Compound & Theory & Remark & Conduction band step from the first layer to the second layer [eV] \\
\hline
β-Ga$_{1.25}$Al$_{0.75}$O$_{3}$/β-Ga$_{0.5}$Al$_{1.5}$O$_{3}$, ($\bar{2}$01) orientation, at the in-plane lattice constant of β-Ga$_{2}$O$_{3}$ & an ML model of a dielectric-dependent hybrid + spin-orbit coupling & this method failed a lab check & 0.6 \\
BaTiO3/NaTa0.5Sb0.5O3 on Ba0.5Pb0.5TiO3(001) & an ML model of a dielectric-dependent hybrid + spin-orbit coupling & this method failed a lab check & 0.9 \\